These calculated values have been blurred a little, so none is exact

1. AlN (aluminum nitride), complex of a missing Al atom and a missing N atom: approximate HSE06 (0/−) thermodynamic transition level above the valence band edge 2.65 eV
2. α-alumina, complex of a C atom occupying an O lattice site and a La atom occupying an Al lattice site: approximate HSE06 (remark: the host may rearrange around C_O–La_Al(+2)) (2+/0) thermodynamic transition level above the valence band edge 3.11 eV
3. monoclinic zirconia in P2$_{1}$/c, complex of an Al atom occupying a Zr lattice site and a Ta atom occupying a Zr lattice site: approximate HSE06 (0/−) thermodynamic transition level above the valence band edge 4.7 eV
4. monoclinic hafnium oxide, complex of a Sc atom occupying a Hf lattice site and a Si atom occupying a Hf lattice site: approximate HSE06 (−/2−) thermodynamic transition level above the valence band edge 4.82 eV
5. zircon-type hafnium silicate, complex of a N atom occupying an O lattice site and a P atom occupying a Si lattice site: approximate HSE06 (+/0) thermodynamic transition level above the valence band edge 1.98 eV
6. GaN (gallium nitride), complex of a Be atom occupying a Ga lattice site and a Ca atom occupying a Ga lattice site: approximate HSE06 (0/−) thermodynamic transition level above the valence band edge 0.81 eV